Estimated by a model fitted to DFT

- zinc(II) selenide, tantalum hopping between interstitial positions, 1+ charge state: surrogate r²SCAN migration barrier 1.16 eV
- SiC in F-43m, Cd migration by the vacancy mechanism, 3C, on Si's site, paired with a vacancy of Si, charge -2: ML-HSE06 migration barrier 3.97 eV
- zirconium mononitride in Fm-3m, V_{Zr}-mediated Cr_{Zr} diffusion, rock-salt: estimated r²SCAN migration barrier 3.73 eV
- lithium metatantalate in R3c, antimony hopping between interstitial positions, rhombohedral, 5+ charge state: surrogate r²SCAN migration barrier 3.56 eV